At the ML-r2SCAN+rVV10 with HSE06 band edges level, the P-3m1 neodymium oxysulfide (01-11)/P2_1/c tricalcium tungstate (001) heterojunction (remark: 4f levels left out) shows a valence offset (film less substrate) of 1.50 eV. At the ML-DFT-r2SCAN level, monoclinic HfScBe4Cu2Au4 [Pm] shows a plasma frequency of 4.11 eV. At the ML-r2SCAN+rVV10 level, P4/mmm MnGa(001) on top of P-4m2 InGaSb2(100) [zincblende (110)] (remark: this method failed a lab check) shows a work of separation of 1.96 J/m². According to ML-DFT-r2SCAN, the (041) surface of YAsF [Cmcm] has a surface energy of 0.57 J/m². According to ML-DFT-r2SCAN, tetragonal Ti2AgNi3Ge4 [P-4m2] has a plasma frequency of 3.03 eV. According to ML-HSE06 + spin-orbit coupling, In0.875Al0.125As/InAs0.6875P0.3125 on GaSb(001) (remark: this method failed a lab check) has a hole barrier from the first layer into the second of 0.04 eV. At the ML-r2SCAN+rVV10 with HSE06 band edges level, the ruthenium(10-10)–platinum diselenide monolayer interface (remark: this method failed a lab check) shows an electron barrier of 1.32 eV. According to ML-DFT-r2SCAN, MoAl on amorphous Al2O3 (remark: a learned potential made the glass; this method failed a lab check) has an effective work function of 3.80 eV.